Surrogate-model predictions

a Cu3Al(021)/SrF2(111) stack was studied in estimated r²SCAN+rVV10 (remark: this method failed a lab check: work of separation), where its work of separation equals 0.57 J/m².
a PdCoO2(01-15)/Ni(111) stack was studied in estimated r²SCAN+rVV10, where its work of separation equals 2.43 J/m².
Within estimated r²SCAN+rVV10, a fcc Co(110)/InP(100) stack (remark: this method failed a lab check: work of separation) is found to have a work of separation of 2.69 J/m².
Within estimated r²SCAN+rVV10, a ScSi(010)/CaTiO3(001) stack (remark: this method failed a lab check: work of separation) is found to have a work of separation of 1.41 J/m².